Estimates, from a fitted model

Columns: ML-estimated band gap [eV]; ML-estimated shear modulus [GPa]; ML-estimated volume per atom [Å³]; ML-estimated point of fusion [K]; ML-estimated polycrystalline Young's modulus [GPa]
Pr6InS4BrN4: 2.08, 37, 21.3, 1700, 90
DyCl₀.₉₅Br₀.₀₅O: 5.66, 39, 17.15, 1700, 100
Nb3Sb4Pt3: 0.41, 53, 20.3, 1600, 140
YGaWO₆: 3.85, 68, 11.81, 1800, 180
CaNbN₀.₉₅Br₀.₀₅O₂: 2.22, 72, 12.83, 1900, 190
Rb₆FeF₉: 4.41, 15, 19.80, 930, 37
Al₀.₁₈B₀.₈₂N: 5.98, 190, 7.93, 1800, 470
La₂Zn₂SiO₇: 4.75, 51, 13.25, 1800, 130
Ge₀.₀₅O₀.₉₅: 3.18, 7.9, 14.73, 280, 20
In₀.₈Y₀.₂H₃O₃: 4.77, 29, 8.97, 880, 75
K₂MgGe: 0.73, 10, 34.2, 930, 23
AgRb(AsSe₄)₂: 1.70, 10, 27.9, 700, 25
Tl₂Ge(AsS₃)₂: 1.98, 12, 25.3, 710, 30
Tl₄VAs₆: 0.46, 18, 25.0, 800, 46
LiSm₀.₀₅Ga₀.₉₅Te₂: 1.94, 12, 29.2, 960, 31
Ce₂C₀.₀₆O₂.₉₄: 2.51, 51, 16.05, 2400, 140
tetragonal ReSn₉O₂₀ (space group P4₂/mnm, No. 136): 3.17, 100, 11.76, 2000, 260
CsKCe2S4: 2.53, 21, 30.3, 1800, 55
YbVSe2O8: 2.78, 35, 13.24, 1000, 90
Ba₀.₁₅Cd₀.₈₅Se: 1.89, 16, 28.2, 1400, 44
SbTeIr: 0.64, 80, 21.7, 1800, 210
Rb5V6NaSe27: 1.23, 9, 28.1, 800, 22
Cd₀.₉₇Ga₀.₀₃Se: 1.79, 15, 27.9, 1500, 42
CdGaTe₃: 1.42, 16, 32.0, 1000, 41
SrAg₂Te₄As: 0.83, 13, 29.6, 960, 34
orthorhombic Bi₁.₇₆Li₀.₂₄S₃ (space group Pnma, No. 62): 1.05, 19, 24.5, 1000, 48
Ce₀.₉Sm₀.₁ScO₃: 3.31, 80, 13.12, 2400, 210
BaBi2S4: 1.32, 19, 27.3, 1200, 45
triclinic Ba₀.₇₅Sr₀.₂₅CdAs₂O₇ (space group P1̄, No. 2): 3.95, 32, 14.38, 1400, 80
RbYbO₁.₈S₀.₂: 3.68, 37, 17.77, 1800, 100
Na₅DyMo₄O₁₆: 3.68, 25, 14.66, 1100, 65
Cs₃Bi₁.₅Sb₀.₅Br₉: 2.47, 7.3, 38.4, 960, 18